Estimates, from a fitted model

ML-estimated compression modulus [gigapascals]
HgS$_2$ [C2/c]: 36.7
CrLaAs$_3$: 96
Mg$_2$MnSi$_2$: 85
SSi$_{0.92}$Sn$_{0.08}$Zr: 134
EuPd$_3$C$_{0.048}$B$_{0.432}$: 130
Ni$_3$YB: 150
Y$_2$Ge$_4$N$_6$C: 113
Ni$_4$Sb$_{10.5}$Sn$_{1.5}$: 86